# Machine-learning estimates for known or invented materials

compound, symmetry, functional, estimated band gap Eg [eV]
Nb₂GaPt₃Au₁₄ intermetallic, I4̄, ML-HSE06 hybrid DFT, 0.00
NiPd(NH3)4(C2O4)2·4H2O, I222, ML-HSE06 hybrid DFT, 4.89